Surrogate-model predictions

Formula, Method, Remark, Result
tetragonal CoSn2(100)/rhombohedral InSe(0001) interface, ML-predicted r²SCAN+rVV10, this method failed a lab check: work of separation, separation work 0.3 J/m²
tetragonal TaP(001)/cubic AlP(100) interface, ML-predicted r²SCAN+rVV10, this method failed a lab check: work of separation, separation work 3.15 J/m²
rocksaline MgMoN2(0001)/tetragonal Ba2TiSi2O8(100) interface, ML-predicted r²SCAN+rVV10, -, separation work 1.59 J/m²
P63/mmc Lu(0001) on I4/mcm Hf2Ge(211), ML-predicted r²SCAN+rVV10, -, separation work 2.97 J/m²
cubic MgAg(110)/monoclinic Pb2O3(100) interface, ML-predicted r²SCAN+rVV10, this method failed a lab check: work of separation, separation work 2.07 J/m²
tetragonal Ti2N(111)/tetragonal Nb5Se4(110) interface, ML-predicted r²SCAN+rVV10, -, separation work 2.46 J/m²
monoclinic Ni3Sn4(001)/bcc Cr(110) interface, ML-predicted r²SCAN+rVV10, -, separation work 3.26 J/m²
L12 Ni3Si(111)/fcc Ag(100) interface, ML-predicted r²SCAN+rVV10, -, separation work 2.64 J/m²
tetragonal Co2B(110)/orthorhombic CoGe2(111) interface, ML-predicted r²SCAN+rVV10, -, separation work 3.91 J/m²
tetragonal ZrH2(101)/tetragonal Ba4As2O(101) interface, ML-predicted r²SCAN+rVV10, this method failed a lab check: work of separation, separation work 0.81 J/m²
α-Ga(001)/PbFCl-type NdSF(001) interface, ML-predicted r²SCAN+rVV10, this method failed a lab check: work of separation, separation work 0.73 J/m²
cubic Nb3Al2C(100)/rhombohedral BaSiF6(10-10) interface, ML-predicted r²SCAN+rVV10, this method failed a lab check: work of separation, separation work 0.79 J/m²
LaInO3(001) (orthorhombic perovskite type) covered by Ir(111), ML-predicted r²SCAN+rVV10, this method failed a lab check: a work of adhesion's change between two substrates, ideal work of separation (W_sep) 1.89 J/m²
rhombohedral TlErS2(0001)/cubic Si(111) interface, ML-predicted r²SCAN+rVV10, -, separation work 0.73 J/m²
CaO(001) (rock salt type) covered by Li(110), ML-predicted r²SCAN+rVV10, this method failed a lab check: a work of adhesion's change between two substrates, ideal work of separation (W_sep) 0.72 J/m²
C15 NdMg2(111)/cubic Ge(111) interface, ML-predicted r²SCAN+rVV10, this method failed a lab check: work of separation, separation work 2.39 J/m²
orthorhombic CsCuO(100)/rhombohedral ScAlCO(01-12) interface, ML-predicted r²SCAN+rVV10, -, separation work 1.09 J/m²
YSi(111) (CrB type) covered by Al3Sc(111), ML-predicted r²SCAN+rVV10, "this method has passed no lab check, and failed one on pairs that react", ideal work of separation (W_sep) 1.99 J/m²
HfSiO4(101) (zircon type) covered by Cr(110), ML-predicted r²SCAN+rVV10, this method failed a lab check: a work of adhesion's change between two substrates, ideal work of separation (W_sep) 1.63 J/m²
hexagonal NbB2(0001)/monoclinic V2O5(001) interface, ML-predicted r²SCAN+rVV10, this method failed a lab check: work of separation, separation work 3.63 J/m²
tetragonal NbPd3(112)/rhombohedral AlF3(0001) interface, ML-predicted r²SCAN+rVV10, this method failed a lab check: work of separation, separation work 1.08 J/m²
bcc Ta(110)/cubic Mo3Si(111) interface, ML-predicted r²SCAN+rVV10, -, separation work 4.65 J/m²
tetragonal ZnSiAs2(110)/cubic Li2S(110) interface, ML-predicted r²SCAN+rVV10, -, separation work 1.12 J/m²
tetragonal PdHg(101)/cubic KCl(100) interface, ML-predicted r²SCAN+rVV10, this method failed a lab check: work of separation, separation work 0.36 J/m²